Estimated by a model fitted to DFT

Task: estimate the estimated r²SCAN+rVV10 result for trigonal SrMg₂Bi₂ (0001)/rhombohedral FeBO₃ (0001).
Answer: ideal work of separation 1.46 J m-2

Task: estimate the estimated r²SCAN+rVV10 result for cubic AuZn (100)/cubic RbHgF₃ (110) (remark: this method failed a lab check: work of separation).
Answer: ideal work of separation 2.15 J m-2

Q: What does estimated r²SCAN+rVV10 give for tetragonal Ba₃TiS₅ (001)/tetragonal SnF₄ (001)?
A: The ideal work of separation is 0.95 J m-2.

Q: What does estimated r²SCAN+rVV10 give for cubic Nb₃Sn (100)/cubic TbMg (110)?
A: The ideal work of separation is 2.43 J m-2.

Q: What does estimated r²SCAN+rVV10 give for Ti (0001) bonded to BaF₂ (110) (fluorite structure) (remark: this method failed a lab check: a work of adhesion's change between two substrates)?
A: The ideal work of separation is 0.91 J m-2.

Q: What does estimated r²SCAN+rVV10 give for cubic VTc (110)/cubic NbO (100)?
A: The ideal work of separation is 4.68 J m-2.

Q: What does estimated r²SCAN+rVV10 give for Pm-3m VRh3(100) on R-3m KSmS2(10-14) (remark: this method failed a lab check: work of separation)?
A: The ideal work of separation is 1.81 J m-2.

Task: estimate the estimated r²SCAN+rVV10 result for Pmmn Ag3Sn(100) on Pm-3m LaMg(110).
Answer: ideal work of separation 1.94 J m-2